Q: What does ML-r2SCAN + spin-orbit coupling give for TlNaBr2 (Cmcm)?
A: The valence-band spin-splitting energy is 0.00 meV.

Task: estimate the ML-r2SCAN + spin-orbit coupling result for Al31InN32 (P-43m, no. 215).
Answer: valence-band spin-splitting energy 0.01 meV

Task: estimate the ML-r2SCAN + spin-orbit coupling result for Cl6InIr (R-3m, no. 166).
Answer: valence-band spin-splitting energy 0.00 meV

Task: estimate the ML-r2SCAN + spin-orbit coupling result for Pd2RbTe3 (P-3m1, no. 164).
Answer: valence-band spin-splitting energy 0.00 meV

Task: estimate the ML-r2SCAN + spin-orbit coupling result for C7H7CuNO6 (C2/c, no. 15).
Answer: valence-band spin-splitting energy 0.00 meV

Task: estimate the ML-r2SCAN + spin-orbit coupling result for Li2MgP2Zn (I-42d, no. 122).
Answer: valence-band spin-splitting energy 0.02 meV

Q: What does ML-r2SCAN + spin-orbit coupling give for CsRb3Cd4Cl12 (Im-3)?
A: The valence-band spin-splitting energy is 0.00 meV.

Q: What does ML-r2SCAN + spin-orbit coupling give for BiCd4O(AlO3)3 (Cm)?
A: The valence-band spin-splitting energy is 5.86 meV.